Estimates for ideal, clean interfaces

| Crystal | Functional | Remark | Separation work [J/m2] |
|---|---|---|---|
| Pm-3n Nb3Sn(100) on I4/mcm Zr2Si(101) | ML-estimated r2SCAN+rVV10 | - | 3.75 |
| Im-3 IrAs3(110) on I4/m Ba2CaWO6(112) | ML-estimated r2SCAN+rVV10 | - | 1.18 |
| ScPt(110)/NiSi2(110) interface | ML-estimated r2SCAN+rVV10 | - | 2.55 |
| TaGe2(0001)/YZn(111) interface | ML-estimated r2SCAN+rVV10 | - | 2.83 |
| Tb(0001)/La2BiO2(101) interface | ML-estimated r2SCAN+rVV10 | - | 2.14 |
| NiGe(101)/PbI2(0001) [4H polytype] interface | ML-estimated r2SCAN+rVV10 | this method failed a lab check: work of separation | 0.64 |
| NbRh3(100)/TiGa3(001) interface | ML-estimated r2SCAN+rVV10 | - | 5.36 |
| Li2Te(110)/ZnGeAs2(110) interface | ML-estimated r2SCAN+rVV10 | - | 0.56 |
| P-3m1 HfS2(0001) on Fm-3m K2Te(111) | ML-estimated r2SCAN+rVV10 | - | 0.24 |
| In(101)/AlSb(111)B interface | ML-estimated r2SCAN+rVV10 | this method failed a lab check: work of separation | 0.94 |
| Zr3AlN(021)/AgAlS2(101) interface | ML-estimated r2SCAN+rVV10 | this method failed a lab check: work of separation | 2.48 |
| Ti3InN(100)/CrB(111) interface | ML-estimated r2SCAN+rVV10 | - | 4.01 |